crystal, space group, case, functional, remark, result
HgWO3F2, P21/m, -, ML-r2SCAN, -, average electron effective mass 1.42 mₑ
BaSr4S5, Immm, -, ML-HSE06, -, estimated energy band gap 3.31 eV
"Im3̄ IrAs₃ (100)/F4̄3m TiPtSn (100) junction, fit 2", -, -, ML-r2SCAN+rVV10 with HSE06 band edges, -, Ev(IrAs₃) - Ev(TiPtSn) 0.92 eV
a-Si₀.₅₂Al₀.₃₈Sc₀.₁O₁.₄₆₁N₀.₁₉₉, -, -, ML-r2SCAN, a learned potential made the glass, formation energy per atom -2.80 eV/atom
aluminum (Al), "P6₃/mmc, No. 194", dilute Si solute, ML-r2SCAN, -, heat of solution ΔH_sol from the pure element 0.67 eV
ZrGe₂O₆, "P4₂/mnm, No. 136", -, ML-r2SCAN, -, estimated energy band gap 2.89 eV
RuY₆I₁₀, "P1̄, No. 2", "(001) surface plane, from the bulk band edges", ML-r2SCAN+rVV10, -, ionization energy 4.06 eV
a-(HfO₂)₀.₆₃(Y₂O₃)₀.₂₄₇(Al₂O₃)₀.₁₂₃, -, -, ML-r2SCAN, a learned potential made the glass, static dielectric constant ε0 17.5